{"compound": "arsenic telluride (001) [C2/m] covered by V₃B₄(001) [Immm]", "method": "ML-r²SCAN+rVV10 with HSE06 band edges", "remark": "this method failed a lab check", "Schottky barrier Φn [eV]": 0.05}
{"compound": "germanium selenide (100) [Pnma] covered by diplatinum silicide (112) [I4/mmm]", "method": "ML-r²SCAN+rVV10 with HSE06 band edges", "remark": "this method failed a lab check", "Schottky barrier Φn [eV]": 0.74}